# Approximate values from a learned model for known or invented materials (not calculations)

Calculations on Ag5 Al7 Sr1 in Imm2 with ML-r2SCAN yield a bare plasma frequency ω_pl of 4.66 eV.
Calculations on a-Si29.8Y7.4Al2O35.3N25.6 with ML-r2SCAN+rVV10 (remark: a learned potential made the glass) yield a formation energy E_f of -2.29 eV per atom.
With ML-r2SCAN, we obtain for Cr2 Pd6 Te3 in Pmmn a modulus of rigidity (G) of 26.2 GPa.
With ML-r2SCAN, we obtain for Cu2 Po1 Te1 in P-4m2 a modulus of rigidity (G) of 13.3 GPa.
Calculations on Ca3Zn2V3O12 in I41/acd with ML-r2SCAN+U yield an electron band mass of 13.5 m₀.
Calculations on Ga1 Ir1 Rh2 in P4/mmm with ML-r2SCAN yield a modulus of rigidity (G) of 115 GPa.
Calculations on a PdCoO2/GaN(0001) Schottky contact with ML-r2SCAN yield an interface energy E_int of -1.58 J/m².
With ML-r2SCAN, we obtain for Be17 Hf12 in I-43m a heat of formation of -0.18 eV per atom.
With ML-r2SCAN+rVV10, we obtain for R-3m RbLaO2(10-14) on Fm-3m TiN(100) (remark: this method failed a lab check) an ideal work of separation (W_sep) of 0.90 J/m².
With ML-r2SCAN, we obtain for ScAlCo5O8 in C2/m an estimated VBM–CBM gap of 0.87 eV.
Calculations on La(111) on Si2N2O(010) (sinoite structure) with ML-r2SCAN+rVV10 (remark: this method failed a lab check) yield a separation work of 2.84 J/m².
With ML-HSE06 + spin-orbit coupling, we obtain for In0.25Al0.4375Ga0.3125N/Al0.4375Ga0.5625N on AlN(0001) (remark: this method failed a lab check) a valence band offset (In0.25Al0.4375Ga0.3125N relative to Al0.4375Ga0.5625N) of 0.43 eV.